These calculated values have been blurred a little, so none is exact

formula, symmetry, case, theory, result
diamond cubic Si, Fd-3m, B substituting for Si next to a Si_i interstitial, approximate HSE06, position of the +1/-1 level above the VBM 0.83 eV
cubic Y2O3, Ia-3, fluorine atom occupying an oxygen site next to fluorine on the oxygen site, approximate HSE06, +2/0 thermodynamic level (from VBM) 4.34 eV
4H-SiC, -, Cl-on-C substitution adjacent to P at a site normally held by Si, approximate HSE06, +2/+1 level relative to the VBM 2.14 eV
monoclinic HfO2, -, substitutional C on the O sublattice paired with Sn replacing a Hf atom, approximate HSE06, thermodynamic charge transition level (+4/+2) from the valence band 2.5 eV